Predictions of a model fitted to DFT (not first-principles results)

Pt7Ag2 (P-31m, trigonal) by ML-DFT-r2SCAN => elastic constant (C44) 50 GPa
SrZn5 (P6/mmm, hexagonal) by ML-DFT-r2SCAN => elastic constant (C44) 42 GPa
Hf2NiRh8 (P4/mmm, tetragonal) by ML-DFT-r2SCAN => elastic constant (C44) 147 GPa
NbAl3PtRh2 (Amm2, orthorhombic) by ML-DFT-r2SCAN => elastic constant (C44) 90 GPa